Calculated results with some random noise added

monoclinic HfO2 (space group P21/c), Sr-on-Hf substitution directly beside the Nb-on-Hf substitution
functional: approximate HSE06
ε(-1/-2) − E_V: 4.21 eV